Surrogate-model predictions

the cubic NdHg (110)/orthorhombic Ir2Si (100) interface was studied in ML-predicted r²SCAN+rVV10, where its work of separation equals 3.73 J/m2.